{"formula": "ZnCuAgGeTe4", "sg": "P-1", "xc": "ML-DD-r²SCANH with spin-orbit coupling", "bandgap difference (lowest direct − fundamental, DD-r2SCANH) [eV]": 0.04}